Surrogate-model predictions

* beta-Ga2O3, tungsten on the gallium site neighboring tungsten on the gallium site: ML-estimated HSE06 hybrid DFT pairing energy (> 0 is attractive) for neutral defects 0.26 eV
* alpha-quartz SiO2, hafnium on the silicon site neighboring selenium on the oxygen site: surrogate HSE06 hybrid DFT pairing energy (> 0 is attractive) for Hf(Si) (q = 0) + Se(O) (q = +2) -> (Hf(Si)-Se(O)) (q = +2) 1.76 eV
* 3C-SiC in F-43m, cubic, hafnium on the silicon site neighboring sulfur on the carbon site: ML-HSE06 hybrid DFT pairing energy (> 0 is attractive) for Hf(Si) (q = 0) + S(C) (q = +2) -> (Hf(Si)-S(C)) (q = +2) 0.33 eV
* alpha-Al2O3 in R-3c, Y on Al's site next to Zr on Al's site: ML-estimated HSE06 hybrid DFT pairing energy (> 0 is attractive) for Y(Al) (q = +1) + Zr(Al) (q = +1) -> (Y(Al)-Zr(Al)) (q = +2) -0.09 eV
* HfO2 in Pca21, orthorhombic, tin on the hafnium site neighboring tellurium on the oxygen site: surrogate HSE06 hybrid DFT pairing energy (> 0 is attractive) for neutral defects 0.72 eV
* diamond cubic Si in Fd-3m, Al on Si's site next to interstitial Na: surrogate HSE06 hybrid DFT pairing energy (> 0 is attractive) for n-type limit, EF = Ec 0.57 eV
* 2H-AlN, calcium on the aluminum site neighboring a beryllium interstitial: ML-estimated HSE06 hybrid DFT pairing energy (> 0 is attractive) for Ca(Al) (q = -1) + Be(i) (q = 0) -> (Ca(Al)-Be(i)) (q = -1) 0.4 eV
* ordered Hf0.5Zr0.5O2 in Pc, monoclinic, arsenic on the oxygen site neighboring boron on the zirconium site, chemically ordered alloy: ML-predicted HSE06 hybrid DFT pairing energy (> 0 is attractive) for As(O) (q = +1) + B(Zr) (q = -1) -> (As(O)-B(Zr)) (q = 0) 2.33 eV
* 2H-MoS2 in P63/mmc, hexagonal, aluminum on the molybdenum site neighboring selenium on the sulfur site: ML-HSE06 hybrid DFT pairing energy (> 0 is attractive) for Al(Mo) (q = -1) + Se(S) (q = 0) -> (Al(Mo)-Se(S)) (q = -1) 0.05 eV
* cubic Y2O3 in Ia-3, cubic, potassium on the yttrium site neighboring lutetium on the yttrium site: ML-HSE06 hybrid DFT pairing energy (> 0 is attractive) for K(Y) (q = 0) + Lu(Y) (q = 0) -> (K(Y)-Lu(Y)) (q = 0) 0.26 eV
* monoclinic ZrO2 in P21/c, Ca on Zr's site next to Mg on Zr's site: surrogate HSE06 hybrid DFT pairing energy (> 0 is attractive) for Ca(Zr) (q = 0) + Mg(Zr) (q = 0) -> (Ca(Zr)-Mg(Zr)) (q = 0) 0.97 eV
* alpha-GaN, copper interstitial neighboring a lithium interstitial: ML-estimated HSE06 hybrid DFT pairing energy (> 0 is attractive) for Cu(i) (q = +1) + Li(i) (q = +1) -> (Cu(i)-Li(i)) (q = +2) -0.14 eV
* bixbyite In2O3 in Ia-3, Na on In's site next to interstitial Li: estimated HSE06 hybrid DFT pairing energy (> 0 is attractive) for Na(In) (q = 0) + Li(i) (q = +1) -> (Na(In)-Li(i)) (q = +1) 0.53 eV
* romarchite (SnO), gallium on the tin site neighboring a lithium interstitial: estimated HSE06 hybrid DFT pairing energy (> 0 is attractive) for Ga(Sn) (q = -1) + Li(i) (q = +1) -> (Ga(Sn)-Li(i)) (q = 0) 0.42 eV